Predictions of a model fitted to DFT for possibly hypothetical materials (not first-principles results):

ML-r2SCAN + SOC run on CsBiSnTe3 (P21/m) finished: conduction spin splitting = 0.0 meV
ML-r2SCAN + SOC run on ZnInGa2As3Te (Cmc21) finished: conduction spin splitting = 0.0 meV